Machine-learning estimates, not calculations

Formula	Functional	Remark	Result
C2/m CuAl(001) deposited on Pa-3 RuSe2(100)	ML-r2SCAN+rVV10	this method failed a lab check: work of separation	work of separation per unit area 1.61 J m⁻²
interface between CuPd(110) and TaC(110) (rock salt type)	ML-r2SCAN+rVV10	this method has passed no lab check, and failed one on pairs that react	interface separation energy 3.96 J m⁻²